# Values estimated by a neural network for real and hypothetical materials

formula	space group	theory	bulk modulus [GPa]
Al3TiGa2	Cmmm	ML-r²SCAN	103